# Properties predicted by machine learning for possibly hypothetical materials (not calculations)

Compound & Symmetry & Functional & Static ε_r \\
\hline
SrBi2O6 & P63/mcm, no. 193 & ML-r²SCAN & 10.5 \\